# Predictions of a model fitted to DFT (not calculations)

When Tl vacancy in Tl2PbCeSe4 in P2/m is calculated with ML-r2SCAN with HSE06 band edges (remark: further charges may be stable), the transition level above valence band (0/-1) is 0.02 eV.
We ran ML-DFT (r2SCAN) on ZrTiRu in #63 and found that its formation energy is -0.50 eV per atom.
When LiVO3 in #148 is calculated with ML-r2SCAN+rVV10, the shear modulus is 50 GPa.
When a substitutional vanadium impurity at the tungsten site in La2W2O9 in #2 is calculated with ML-hybrid DFT (HSE06) (remark: further charges may be stable), the transition level above valence band (+1/0) is 1.20 eV.